At the ML-DD-RSH-CAM with spin-orbit coupling level, AgZnGaSe3 (C2) shows a predicted energy gap of 1.88 eV.
According to ML-r2SCAN+rVV10, a strontium fluoride (111)/GST124(0001) stack (remark: this method failed a lab check) has an interface separation energy of 0.23 J/m^2.
According to ML-r2SCAN with HSE06's shift, amorphous Si50Hf32Al18 oxynitride with 6% N (remark: a learned potential made the glass; this method failed a lab check) has a predicted Tauc gap of 5.46 eV.
At the ML-HSE06 level, monoclinic Cd2Al2Te5 (C2, monoclinic) shows a predicted energy gap of 2.33 eV.